Learned estimates of DFT results for known or invented materials

Calculations on Sr2CuSi2O7 (C2/c) with ML-r²SCAN+U yield a magnetization M of 0.001 μ_B/atom.